Values estimated by a neural network for known or invented materials (not first-principles results).

We ran ML-r²SCAN+rVV10 on a-GeSbTeS (atomic ratio Ge:Sb:Te:S = 35:26:29:10) (remark: a learned potential made the glass) and found that its density is 5.41 g/cm³.

When B2 La3 N3 [P2/m, No. 10] is calculated with ML-DFT (r2SCAN), the bulk modulus is 123 GPa.

When O1 Te1 Zr1 [P3m1, No. 156] is calculated with ML-DFT (LDA), the bulk modulus is 64 GPa.

When O migration by the interstitial mechanism in Bi2MgO6 [Pbcn] (charge: 1, path: the easiest) is calculated with ML-r²SCAN on a learned potential's paths, the migration barrier is 1.08 eV.

We ran ML-DFT (r2SCAN) on Ga9 Ir3 Ru4 Ti1 [Pnma, No. 62] and found that its predicted band gap is 0.00 eV.

When Sm3ZnC [Pm-3m] is calculated with ML-DFT (r2SCAN), the resistivity at 300 K is 152 μΩ cm.

When GaAs0.75Sb0.25/Ge0.96875Sn0.03125 on In0.25Al0.75As(001) is calculated with ML-HSE06 with spin–orbit coupling (remark: this method failed a lab check), the hole barrier from the first layer into the second is -0.37 eV.

We ran ML-r²SCAN with HSE06 band edges on AuCu on top of Si(110) (remark: this method failed a lab check) and found that its electron barrier is 0.66 eV.

When Ba12 Bi2 O17 Pd1 [Immm, No. 71] is calculated with ML-DFT (r2SCAN), the bulk modulus is 80 GPa.

We ran ML-DFT (r2SCAN) on Mo1 Rh2 V5 [Amm2, No. 38] and found that its plasma frequency is 3.66 eV.

When single-layer arsenene contacted by Ta(100) is calculated with ML-r²SCAN+rVV10 with HSE06 band edges (remark: this method failed a lab check), the electron barrier is 1.25 eV.

We ran ML-r²SCAN+rVV10 with HSE06 band edges on Al6Ge5(10-11) on a Ga7Te10(01-12) substrate and found that its valence offset (film less substrate) is 0.52 eV.

When V48Ge15S [P1] is calculated with ML-DFT (r2SCAN), the bulk modulus is 182 GPa.

We ran ML-r²SCAN+rVV10 on Ag2 Au1 K1 S2 [C2/m, No. 12] and found that its hole mass is 0.58 m_e.

We ran ML-HSE06 on a learned potential's paths on O diffusing interstitially in Ca1 Ni1 O2 [Cmcm, No. 63] (ion charge: -2, path: the easiest) and found that its migration barrier is 1.28 eV.

We ran ML-DFT (r2SCAN) on Al2 Ge5 Na3 P9 [Pnnm, No. 58] (temperature: 300) and found that its mean lattice thermal conductivity with one isotope of each element at 300 K by the Boltzmann equation in r2SCAN is 3.5 W/(m K).

We ran ML-r²SCAN+rVV10 on a-TiNH (atomic ratio Ti:N:H = 54:30:16, density 2.348 g/cm³) (remark: a learned potential made the glass) and found that its Young's modulus is 198 GPa.

We ran ML-PBEsol with spin–orbit coupling on Ag1 Cu1 Sc4 Te8 [R-3m, No. 166] and found that its resistivity at 300 K is 78 μΩ cm.

When As1 C1 Ge2 [I-42d, No. 122] is calculated with ML-hybrid DFT (HSE06), the predicted band gap is 0.00 eV.

When Se and Ge on each other's sites in Se13Ge3 [Pm-3m] (charge: 0) is calculated with ML-DFT (r2SCAN), the energy to exchange two nearby atoms is 1.84 eV.

We ran ML-r²SCAN+rVV10 with HSE06 band edges on single-layer InSe contacted by Pb(111) (remark: this method failed a lab check) and found that its electron barrier is 0.09 eV.

We ran ML-DFT (r2SCAN) on Al2 Mo3 O12 [R-3, No. 148] (remark: without LO-TO splitting) and found that its top optical phonon is 1043 cm⁻¹.

When Co1 Ge2 Si1 Y1 [P-3m1, No. 164] is calculated with ML-DFT (r2SCAN), the predicted band gap is 0.00 eV.

When Ca1 Pt1 Zn1 [Cmcm, No. 63] is calculated with ML-DFT (r2SCAN), the shear modulus is 33.8 GPa.

When O8 Ta5 [P4/m, No. 83] is calculated with ML-hybrid DFT (HSE06), the predicted band gap is 0.03 eV.

We ran ML-r²SCAN+U on Ti4VO8 [P1] and found that its hole mass is 7.5 m_e.

When the (111) surface of Y2Co2SnSiC [Cm] is calculated with ML-DFT (r2SCAN), the work function is 3.65 eV.

We ran ML-r²SCAN+U on Cs2 F5 O1 Tl1 V1 [I4mm, No. 107] and found that its mean electron mass is 16.0 electron masses.

We ran an ML model of a dielectric-dependent hybrid with spin–orbit coupling on the β-Al1.25In0.5Ga0.25O3–β-Al1.25In0.25Ga0.5O3 heterointerface, (001) orientation, at the in-plane lattice constant of β-Al1.5Ga0.5O3 (remark: this method failed a lab check) and found that its hole barrier from the first layer into the second is 0.17 eV.

When ScNiSi on top of ZnO(10-10) is calculated with ML-DFT (r2SCAN), the interface energy is -1.63 J/m².

When Al6 Cu3 La1 Pd4 [C2/m, No. 12] is calculated with ML-DFT (r2SCAN), the energy of formation is -0.64 eV per atom.

We ran ML-DFT (r2SCAN) on Ru1 Sr8 W1 [P42/mmc, No. 131] and found that its plasma frequency is 2.01 eV.